Machine-learning estimates, not calculations

When a Mg_Zr substitution next to an oxygen interstitial in HfZrO4 in Pc (an ordered alloy) is calculated with ML-HSE06, the binding energy for Mg_Zr(-2) + O_i(0) → Mg_Zr–O_i(-2) is 0.49 eV.

We ran ML-HSE06 on the Lu_La substitutional defect next to substitutional Hf on the La site in hexagonal La2O3 and found that its charge-conserving binding energy for Hf_La(-1) + Lu_La(0) → Hf_La–Lu_La(-1) is 0.22 eV.

When a Ni_i interstitial beside F on the O site in Si2N2O in Cmc21 is calculated with estimated HSE06, the pair binding energy at total charge -3 is -0.31 eV.

When Ge_N + V_N complex in TaN (WC-type) is calculated with surrogate r2SCAN, the migration energy is 5.27 eV.

We ran ML-predicted HSE06 on a nearest-neighbor pair of substitutional oxygen on the phosphorus sublattice and boron in place of one indium atom in zinc-blende InP (remark: shallow levels aren't counted) and found that its E(+1/0) − E_VBM is 1.22 eV.

We ran estimated HSE06 on Pd at a Si site beside substitutional Au on the Si sublattice in diamond cubic Si and found that its binding energy for Au_Si(-1) + Pd_Si(-1) → Au_Si–Pd_Si(-2) is 1.37 eV.

We ran ML-predicted HSE06 on the nearest-neighbour configuration of the H_i defect and one Fe atom in an interstitial position in ferroelectric orthorhombic HfO2 (remark: shallow levels aren't counted) and found that its +2/+1 ionization level above the VBM is 3.3 eV.

When the 1NN complex of substitutional C on the N site with one F atom in place of a host N atom in wurtzite GaN is calculated with ML-HSE06, the energy lowering upon pairing, C_N(-1) + F_N(0) → C_N–F_N(-1) is 0.42 eV.